None of the values below was calculated or measured; each is a machine-learned estimate of what the named method would yield. Some random noise has been added.

The ML-predicted r2SCAN+rVV10 prediction for the relaxed adhesion energy (work per area to split the interface, minimized over which surface keeps the impurity) of the Re (0001)-on-AlN (11-20) interface carrying carbon at a dose of 5.0e14 cm^-2 (remark: this method failed its lab check) is about 2.39 J/m².
The value we adopt for the ML-predicted r2SCAN+rVV10 work of separation of Pb-terminated PbTiO₃ (100) coated with Re (0001), with a sheet density of 7.7e14 fluorine atoms per cm² at the boundary (remark: this method failed a lab check: a work of adhesion's change between two substrates) is 0.9 J/m².
Within the ML-predicted DFT (r2SCAN) approximation, the interfacial work of separation (both surfaces relaxed, impurity retained by the one that binds it more strongly) for NiAl (110) deposited over fluorine impurities at 6.7e14 cm⁻² on WSi-terminated W₅Si₃ (110) (remark: not checked against measurements) takes the value 0.9 J/m².
Density functional theory with ML-predicted DFT (r2SCAN) puts the interfacial work of separation for the Ni (001)/baddeleyite-type HfO₂ (001) junction incorporating titanium at 0.56 monolayer coverage (remark: not checked against measurements) at about 3.0 J/m².
For the interface between Ag (111) and Mo-terminated Mo₂B (001) containing 1.3e15 atoms/cm² of sulfur (remark: this method has passed no lab check, and failed one on pairs that react), the interfacial work of separation (both surfaces relaxed, impurity retained by the one that binds it more strongly) at the ML-predicted r2SCAN+rVV10 level of theory is 0.9 J/m².
For Cr (110) in contact with B-terminated ScB₂ (11-21) across an interface containing silicon at a coverage of 0.57 ML (remark: this method has passed no lab check, and failed one on pairs that react), the interfacial work of separation (both surfaces relaxed, impurity retained by the one that binds it more strongly) expected from ML-predicted r2SCAN+rVV10 is 3.02 J/m².
Our ML-predicted DFT (r2SCAN) estimate of the work of separation (relaxed, with the impurity staying on whichever surface gives the lower energy) for Ru (0001) on MgGa₂O₄ (001) with 2.9 atoms/nm² of carbon trapped beneath the film (remark: not checked against measurements) is 0.6 J/m².
For the interface between TiAl (101) and baddeleyite-type HfO₂ (111) containing sulfur at 7.2 atoms per nm² (remark: not checked against measurements), the interfacial work of separation expected from ML-predicted DFT (r2SCAN) is 0.4 J/m².
As for the interface between CuPd (110) and LaAlO₃ (10-14) containing carbon at an areal density of 12.3 nm^-2 (remark: not checked against measurements), the relaxed separation work with ML-predicted DFT (r2SCAN) comes out at 0.78 J/m².
Note that the ML-predicted DFT (r2SCAN) film-substrate work of separation (including relaxation, with the impurity remaining on the surface where it is more stable) for an overlayer of Ti (0001) on NbO (110) with sulfur at a dose of 8.7e14 cm^-2 at the buried interface (remark: not checked against measurements) is 2.3 J/m².
As for an interface holding chlorine impurities at 5.3e14 cm⁻² between Zn (0001) and Ti-terminated Ti₂AlC (0001) (remark: not checked against measurements), the work of separation after relaxation with ML-predicted DFT (r2SCAN) comes out at about 0.3 J/m².
The table lists the ML-predicted DFT (r2SCAN) relaxed work of separation for Mo (110) in contact with La₂SiO₅ (-101) across an interface containing chlorine at a coverage of 0.62 ML (remark: not checked against measurements) as about 0.2 J/m².
The value we adopt for the ML-predicted r2SCAN+rVV10 relaxed film-substrate work of separation of the Ru (0001)/corundum-type In₂O₃ (0001) boundary decorated with 1.3e15 chlorine atoms per square centimetre (remark: this method failed a lab check: a work of adhesion's change between two substrates) is 0.33 J/m².
Q: What is the ML-predicted DFT (r2SCAN) separation energy per unit area (after relaxation, impurity kept on the side that minimizes the energy) for In (101) on HfC (001) with 5.9e14 atoms/cm² of boron between them (remark: not checked against measurements)? A: 1.6 J/m².
